Estimated by a model fitted to DFT

According to estimated HSE06, a complex of indium replacing a gallium atom and the nitrogen vacancy in wurtzite GaN has a binding energy (positive if they attract) (In_Ga(0) + v_N(+2) → In_Ga–v_N(+2)) of 0.39 eV.

According to ML-hybrid DFT (HSE06), the complex formed by interstitial iron and interstitial vanadium in Si has a binding energy Eb for neutral defects (positive = bound) of 0.74 eV.

According to ML-predicted HSE06, Ba on the Hf sublattice immediately neighbouring substitutional Sr on the Hf site in polar orthorhombic HfO2 (remark: shallow levels aren't counted) has a 0/-2 thermodynamic level below the CBM of 4.63 eV.

At the ML-estimated HSE06 level, the nearest-neighbour configuration of a single F interstitial and N on the Ge sublattice in germanium (remark: shallow levels aren't counted) shows a ε(0/-2) above the valence band maximum of 0.75 eV.